Calculated results with some random noise added

| Crystal | Case | Method | Binding energy of the complex (B_Si[−] + B_Si[−] → (B_Si–B_Si)[2−], isolated defects minus complex) [eV] |
|---|---|---|---|
| 3C-silicon carbide | pair made of B at the Si position and B at the Si position (B_Si–B_Si) | approximate HSE06 | -0.44 |